Estimates from a network trained on simulations (not calculations).

We ran ML-r²SCAN on the tetragonal Fe$_{3}$Ag$_{4}$Co(001) surface in I4/mmm and found that its r²SCAN adsorption energy of H$_{2}$O is -0.20 eV.

When the cubic Rb$_{2}$Ag$_{17}$(311) surface in Fd$\bar{3}$m is calculated with ML-r²SCAN, the adsorption energy E$_{ads}$ of F at the r2SCAN level is -1.46 eV.

When the (241) surface of PrPtHf2 in Cmmm is calculated with ML-BEEF-vdW, on RPBE's structures, the BEEF-vdW hydrogen adsorption energy E$_{ads}$ is -0.91 eV.

We ran ML-r²SCAN on the (104) surface of Nb2MoZn6 in I4/mmm and found that its adsorption energy E$_{ads}$ of H at the r2SCAN level is -0.92 eV.

When the (110) surface of WTe4 in P4/mcc is calculated with ML-BEEF-vdW, on RPBE's structures, the BEEF-vdW adsorption energy of OOH is 4.10 eV.

When the (111) surface of ScSe in Fm-3m is calculated with ML-RPBE, the Cl adsorption energy (RPBE) is -2.42 eV.

We ran ML-r²SCAN on the orthorhombic Zn$_{4}$Co$_{2}$Pt(001) surface in Pnma and found that its adsorption energy E$_{ads}$ of F at the r2SCAN level is -0.90 eV.

When the (0001) surface of Ti5C4O in R-3m is calculated with an ML model of the study of adsorption in HSE06+D4 (starting from r²SCAN+rVV10's structures), the NH$_{3}$ adsorption energy (HSE06+D4) is -1.50 eV.